Estimates from a network trained on simulations for materials that may not exist

We ran ML-DFT-r2SCAN on olivine-type YNaGeO4 and found that its predicted E_gap is 4.46 eV.

When Cu2SrO3 (C2/c) is calculated with ML-r²SCAN+U, the predicted E_gap is 1.55 eV.

When the Co-Pd-Pt compound CoPd2Pt5 (No. 139) is calculated with ML-DFT-r2SCAN, the predicted E_gap is 0.00 eV.

When uranium zirconium mercury carbide (U3Zr6Hg4C16) (No. 12) is calculated with ML-DFT-r2SCAN, the predicted E_gap is 0.00 eV.

We ran ML-DFT-r2SCAN on W24N47H (No. 5) and found that its predicted E_gap is 0.20 eV.

We ran ML-r²SCAN+U on LuRhS3 (Pnma) and found that its predicted E_gap is 0.99 eV.

When MnVIrPt (Pmmm) is calculated with ML-DFT-r2SCAN, the predicted E_gap is 0.00 eV.

We ran ML-DFT-r2SCAN on TaNb4Mo5 (P4/mmm) and found that its predicted E_gap is 0.00 eV.

When Ho5Te8 (C2/m) is calculated with ML-r²SCAN+rVV10 (remark: 4f levels left out), the predicted E_gap is 0.00 eV.

We ran ML-DFT-r2SCAN on CaYCuS3 (P21/m) and found that its predicted E_gap is 0.88 eV.

When NbInCsSi2N5 (No. 156) is calculated with ML-r²SCAN+rVV10, the predicted E_gap is 0.06 eV.

We ran ML-r²SCAN+rVV10 on lutetium manganese indium oxide (LuMnInO4) (No. 9) and found that its predicted E_gap is 0.72 eV.

We ran ML-r²SCAN+rVV10 on GaInBa2SiP7 (No. 2) and found that its predicted E_gap is 0.92 eV.

When Ca2GaSiMo4Pt (No. 1) is calculated with ML-DFT-r2SCAN, the predicted E_gap is 0.00 eV.

When Cd2TeO5 (No. 14) is calculated with ML-DFT-r2SCAN, the predicted E_gap is 1.33 eV.

When niobium palladium silicide (NbPdSi) (No. 62) is calculated with ML-DFT-r2SCAN, the predicted E_gap is 0.00 eV.